ML-DFT (r2SCAN) predicts that Y3IrRh2 [P2_12_12_1] has a mean imaginary part of the interband dielectric function from 800 to 2500 nm of 44.1.